Estimated by a model fitted to DFT

Hf(0001) on top of Nb$_2$C(0001) (anti-CdI2 structure) | estimated r²SCAN+rVV10 (remark: this method has passed no lab check, and failed one on pairs that react) | work of separation: 4.57 J/m²
CuPd(110) on top of Mo$_2$C(101) (ζ-Fe2N structure) | estimated r²SCAN+rVV10 (remark: this method has passed no lab check, and failed one on pairs that react) | work of separation: 3.54 J/m²